ML estimates

Formula  Space group  Method  Free-carrier plasma energy without interband screening [eV]
CdNi6Hg2Pb3  R-3m  ML-DFT (r2SCAN)  4.09